orthorhombic HoRbTe₃Zn in Cmcm, at a temperature of 300 K
functional: ML-r2SCAN+rVV10
percent of heat-carrying phonon scattering due to four-phonon processes: 12.3